Approximate values: calculated results with some random noise added.

Method: approximate r2SCAN (VASP, on a learned potential's structure, coarse mesh); property: segregation energy per defect; structure: a Σ3 (110) twist boundary in copper with interstitial carbon at position 1; value: -1.25 eV.
Q: What is the approximate r2SCAN (Ansatz, relaxing) segregation energy per defect for a (11-21) Ru GB with S solute occupying the substitutional site with less free volume? A: about -0.55 eV.
The segregation energy per defect for a Σ11(113) grain boundary in iridium with nitrogen occupying interstitial position 3, according to approximate LDA (VASP, on a learned potential's structure, mesh ang: 32), is about -0.89 eV.
What does approximate r2SCAN meta-GGA give for the segregation energy per defect of the Cu Σ3(112) CSL boundary with O solute in interstitial void no. 3 (2-fold simulation cell)? -1.12 eV.
In the approximate r2SCAN meta-GGA description of a Σ = 5 (210) molybdenum grain boundary with oxygen segregated to the tight substitutional site, the segregation energy per defect is -3.1 eV.
In the approximate r2SCAN (Ansatz, on a learned potential's structure, mesh ang: 32) description of a Σ3(111) grain boundary in Mo with C in hole 3, in a 2-fold cell, the segregation energy per defect is about -1.3 eV.
Our approximate r2SCAN meta-GGA estimate of the segregation energy per defect for a Σ13(320) grain boundary in Cu with S for its roomy atom is -0.9 eV.
For a Σ9(114) grain boundary in Mo, second form, with its roomy atom taken out and its tight atom taken out, we find the approximate r2SCAN (VASP, on a learned potential's structure, cutoff ev: 450, mesh ang: 32, semicore: True) segregation energy per defect to be -3.38 eV.
In this work, the segregation energy per defect for the B-doped W Σ5(310) GB (interstitial site 1) at the approximate r2SCAN (Ansatz, on a learned potential's structure, mesh ang: 32) level is about -4.57 eV.
Based on approximate r2SCAN meta-GGA, the segregation energy per defect for a Σ19 grain boundary on the (116) plane of tungsten with boron in interstitial hole 1 is estimated at about -3.86 eV.
The segregation energy per defect obtained with approximate r2SCAN meta-GGA for the (510) Σ13 coincidence-site-lattice boundary of molybdenum with an interstitial nitrogen atom in hole 1 is -1.7 eV.
